Learned estimates of DFT results for real and hypothetical materials (not calculations)

[ML-HSE06 + SOC] HgCdTe (12.5% Hg)/In0.125Al0.375Ga0.5Sb heterojunction grown on Zn0.1875Cd0.8125Te(001) (remark: this method failed a lab check): valence-band edge of the first layer above that of the second layer = -0.5 eV
[ML-r2SCAN+rVV10 with HSE06 band edges] monoclinic ZrSe3(001) covered by hexagonal SrPd5(0001) (remark: this method failed a lab check): Schottky barrier Φ_n = 0.2 eV
[ML-r2SCAN] Ru3Ni2B2 [P63/mmc]: E_f = -0.1 eV/atom
[ML-r2SCAN+U] BaMgScF7 (100) surface [P21/c]: surface energy γ = 0.5 J m-2
[ML-r2SCAN+rVV10] Nb(110)/monolayer GaS junction: unrelaxed separation energy per unit area = 4.6 J m-2
[ML-r2SCAN+rVV10] C9H7InN10 [P-1]: predicted bandgap energy = 3.3 eV
[ML-r2SCAN+rVV10 with HSE06 band edges] tetragonal Ag2BaGeS4(001) covered by orthorhombic CrB(010) (remark: this method failed a lab check): Schottky barrier Φ_n = 0.8 eV
[ML-HSE06 + SOC] In0.875Ga0.125As0.875Sb0.125/AlAs on Al0.625Ga0.375As(001) (remark: this method failed a lab check): conduction-band edge of the second layer above that of the first layer = 0.7 eV